Machine-learning estimates, not calculations

Formula  Functional  Remark  Interface separation energy [J m-2]
tetragonal germanium dioxide (110)/cubic lithium selenide (110)  ML-predicted r²SCAN+rVV10  -  1.37
orthorhombic nickel monosilicide (111)/orthorhombic Nb2B3(010)  ML-predicted r²SCAN+rVV10  -  4.5
orthorhombic Zr2Se(010)/α-GaGeTe(0001)  ML-predicted r²SCAN+rVV10  this method failed a lab check: work of separation  1.32
tetragonal BaNb4O6(001)/cubic LaMg2(100)  ML-predicted r²SCAN+rVV10  -  2.61
P4/mmm MnAl(001) on Fm-3m NaCl(100)  ML-predicted r²SCAN+rVV10  this method failed a lab check: work of separation  0.47
cubic TmAu(100)/rhombohedral sodium bifluoride (01-12)  ML-predicted r²SCAN+rVV10  this method failed a lab check: work of separation  0.67
orthorhombic Ba2ZnBi2(010)/hexagonal cadmium selenide (11-20)  ML-predicted r²SCAN+rVV10  -  0.82
hexagonal cadmium sulfide (0001)A/α-GaGeTe(0001)  ML-predicted r²SCAN+rVV10  -  0.21